ML estimates for known or invented materials:

Q: What does ML-r2SCAN + spin-orbit coupling give for Ir₄H₇N₇O₄ (space group #2)?
A: The conduction-band spin-splitting coefficient α is 0.0000 eV Å.

Task: estimate the ML-r2SCAN + spin-orbit coupling result for BiLa₂Tl₃S₆ (space group #12).
Answer: conduction-band spin-splitting coefficient α 0.0000 eV Å

Task: estimate the ML-r2SCAN + spin-orbit coupling result for TaNdSr₄F₁₆ (space group #11).
Answer: conduction-band spin-splitting coefficient α 0.0000 eV Å

Task: estimate the ML-r2SCAN + spin-orbit coupling result for C7H5Br2TaPd2 (space group P-1).
Answer: conduction-band spin-splitting coefficient α 0.0000 eV Å

Q: What does ML-r2SCAN + spin-orbit coupling give for Bi₂HgCs₄Cl₁₂ (space group #166)?
A: The conduction-band spin-splitting coefficient α is 0.0000 eV Å.

Task: estimate the ML-r2SCAN + spin-orbit coupling result for NaBS₄O₁₄ (space group #14).
Answer: conduction-band spin-splitting coefficient α 0.0000 eV Å

Q: What does ML-r2SCAN + spin-orbit coupling give for K₄AtBr₃ (space group #65)?
A: The conduction-band spin-splitting coefficient α is 0.0000 eV Å.

Task: estimate the ML-r2SCAN + spin-orbit coupling result for Sr₁₂GeBi₄P₆ (space group #62).
Answer: conduction-band spin-splitting coefficient α 0.0000 eV Å

Task: estimate the ML-r2SCAN + spin-orbit coupling result for MgTlRbI₆ (space group #149).
Answer: conduction-band spin-splitting coefficient α 0.1247 eV Å

Q: What does ML-r2SCAN + spin-orbit coupling give for K3Al2P3 (space group P21/m)?
A: The conduction-band spin-splitting coefficient α is 0.0000 eV Å.

Q: What does ML-r2SCAN + spin-orbit coupling give for layered perovskite Ta₂SrK₂O₇?
A: The conduction-band spin-splitting coefficient α is 0.0000 eV Å.

Task: estimate the ML-r2SCAN + spin-orbit coupling result for AgBiTe₂O₈ (space group #148).
Answer: conduction-band spin-splitting coefficient α 0.0000 eV Å

Q: What does ML-r2SCAN + spin-orbit coupling give for RhHgCsF₆ (space group #163)?
A: The conduction-band spin-splitting coefficient α is 0.0000 eV Å.

Task: estimate the ML-r2SCAN + spin-orbit coupling result for C16H12F5NO2 (space group P21).
Answer: conduction-band spin-splitting coefficient α 0.0289 eV Å

Task: estimate the ML-r2SCAN + spin-orbit coupling result for Sr₂GeO₄ (space group #62).
Answer: conduction-band spin-splitting coefficient α 0.0000 eV Å

Q: What does ML-r2SCAN + spin-orbit coupling give for Cs8Au4Br3Cl (space group R-3m)?
A: The conduction-band spin-splitting coefficient α is 0.0000 eV Å.